Properties predicted by machine learning for materials that may not exist

ML-HSE06 with spin–orbit coupling gives Al0.875Ga0.125As/Al0.5Ga0.5As0.8125Sb0.1875 on GaSb(001) (remark: this method failed a lab check) an electron barrier from the first layer into the second of 0.00 eV.